Neural-network predictions for known or invented materials:

Task: estimate the ML-r2SCAN+rVV10 result for a-MgSbSe (atomic ratio Mg:Sb:Se = 25:48:27) (remark: a learned potential made the glass).
Answer: elastic modulus 39 GPa

Q: What does ML-r2SCAN meta-GGA give for Hf4TiZn3 [P4/mmm, no. 123]?
A: The shear modulus of elasticity is 54 GPa.

Q: What does ML-r2SCAN meta-GGA give for the Ti3Si/a-SiO2 interface (remark: a learned potential made the glass; this method failed a lab check)?
A: The effective work function is 3.9 eV.

Task: estimate the ML-r2SCAN+rVV10 result for La2CoAg [P2_1/m, no. 11].
Answer: shear modulus of elasticity 14 GPa

Q: What does ML-HSE06 hybrid DFT give for the (10-1) facet of Sr2ZnI6 [P2_1/c, no. 14] (from the bulk band edges)?
A: The ionization potential is 6.8 eV.

Task: estimate the ML-r2SCAN meta-GGA result for V3MoRh4 [Pmma, no. 51].
Answer: resistivity ρ at 300 K 32 μΩ cm

Task: estimate the ML-r2SCAN meta-GGA result for the (001) facet of Be2GeS4 [Pmn2_1, no. 31].
Answer: γ_surf 0.5 J/m^2

Q: What does ML-r2SCAN with hybrid band edges give for 1L-MoSe2 with an a-Ga2Te3 overlayer (remark: a learned potential made the glass; this method failed a lab check)?
A: The conduction band discontinuity (Ga2Te3 minus MoSe2) is 1.0 eV.

Q: What does ML-HSE06 hybrid DFT give for Y3Bi2Sb [P-3m1, no. 164]?
A: The predicted band gap Eg is 0.0 eV.

Q: What does ML-r2SCAN meta-GGA give for SmHO [F-43m]?
A: The incompressibility is 127 GPa.

Q: What does ML-r2SCAN+rVV10 give for LiTlSeI6 [P4_2/nbc, no. 133]?
A: The effective mass of electrons is 0.5 m_e.

Task: estimate the ML-r2SCAN meta-GGA result for Tm2SiP8Ir2 [P4mm, no. 99].
Answer: formation energy per atom -0.8 eV/atom